Estimated by a model fitted to DFT

| formula | system | method | complex binding energy (isolated defects minus complex) for Be_Hf• + Y_Hf′ → (Be_Hf–Y_Hf)× [eV] |
|---|---|---|---|
| monoclinic hafnium oxide | yttrium-on-hafnium substitution paired with a beryllium-on-hafnium substitution | ML-predicted HSE06 | 1.23 |